1. Ba3NF3 [P21/m, monoclinic], Zr_Ba center: ML-r2SCAN with HSE06 band edges (remark: further charges may be stable) transition level above valence band (+1/0) 2.14 eV
2. RhGeTe3 [R-3, rhombohedral], H_i center: ML-DD-RSH-CAM (remark: further charges may be stable) transition level above valence band (+1/0) 0.33 eV
3. Cd2V2O7 [C2/c, monoclinic], N_O center: ML-r2SCAN with HSE06 band edges (remark: further charges may be stable) transition level above valence band (+1/0) 1.12 eV
4. V2O5 [Cmcm, orthorhombic], Cu_i center: ML-r2SCAN+rVV10 with HSE06 band edges (remark: further charges may be stable) transition level above valence band (+1/0) 3.05 eV
5. GaAl3As4 [P-6c2, hexagonal], Ga_Al center: ML-r2SCAN+rVV10 with HSE06 band edges (remark: further charges may be stable) transition level above valence band (+1/0) 0.01 eV
6. stannite Cu2BeSnS4, Fe_Be center: ML-DD-RSH-CAM (remark: further charges may be stable) transition level above valence band (+1/0) 0.77 eV
7. CaTi2O5 [Cmcm, orthorhombic], Y_Ti center: ML-r2SCAN with HSE06 band edges (remark: further charges may be stable) transition level above valence band (+1/0) 0.75 eV
8. ScNbO4 [P2/c, monoclinic], H_i center: ML-DFT-HSE06 (remark: further charges may be stable) transition level above valence band (+1/0) 4.33 eV
9. HfZr3O8 [P1, triclinic], F_O center: ML-r2SCAN with HSE06 band edges (remark: further charges may be stable) transition level above valence band (+1/0) 5.00 eV
10. RbGe2 [R3c, rhombohedral], Ge_i center: ML-r2SCAN with HSE06 band edges (remark: further charges may be stable) transition level above valence band (+1/0) 0.43 eV
11. K2Pt3SnS6 [R-3m], S on K's site: ML-r2SCAN with HSE06 band edges (remark: further charges may be stable) transition level above valence band (+1/0) 0.58 eV
12. Na2Al2TeS3 [C2, monoclinic], S_Al center: ML-r2SCAN with HSE06 band edges (remark: further charges may be stable) transition level above valence band (+1/0) 1.19 eV
13. SiP2 [Pbam, orthorhombic], N_P center: ML-r2SCAN+rVV10 with HSE06 band edges (remark: further charges may be stable) transition level above valence band (+1/0) 0.01 eV
14. MgVO3 [P-1, triclinic], Vac_O center: ML-r2SCAN with HSE06 band edges (remark: further charges may be stable) transition level above valence band (+1/0) 2.04 eV
15. YSc3Al8C9 [I4mm, tetragonal], Sc_i center: ML-r2SCAN with HSE06 band edges (remark: further charges may be stable) transition level above valence band (+1/0) 0.76 eV
16. CaF2 [Pnma, orthorhombic], H_i center: ML-DFT-HSE06 (remark: further charges may be stable) transition level above valence band (+1/0) 6.49 eV